Crystal, Theory, Remark, Interface separation energy [J/m²]
β-PbF₂(110)/hexagonal MnAs(101̄0) interface, ML-r²SCAN+rVV10, this method failed a lab check, 0.63
P63/mmc Mo2GaC(0001) on P63/mmc MoSe2(0001), ML-r²SCAN+rVV10, this method failed a lab check, 1.79
orthorhombic BaB₂Se₆(001)/cubic GeTe(100) interface, ML-r²SCAN+rVV10, this method failed a lab check, 0.31
trigonal GeO₂(101̄0)/cubic Nb₃Sn(100) interface, ML-r²SCAN+rVV10, this method failed a lab check, 3.72